Values estimated by a neural network.

| Compound | Space group | Case | Functional | Remark | Result |
|---|---|---|---|---|---|
| Cr(110)/Si-terminated La2SiO5(010) | - | - | ML-r²SCAN+rVV10 with HSE06 band edges | - | electron Schottky barrier 1.84 eV |
| Ga2Al2As2O9 | Pbam | Si on the As site | ML-r²SCAN with HSE06 band edges | further charges may be stable | (0/1-) thermodynamic transition level above the valence band edge 2.79 eV |
| Ir(100)/MoSSe monolayer (Se side down) | - | - | ML-r²SCAN+rVV10 | - | unrelaxed interfacial cleavage energy 1.59 J/m2 |
| ScOF3 | Cm | - | ML-r²SCAN+U+rVV10 and HSE06 | - | static dielectric constant κ 6.54 |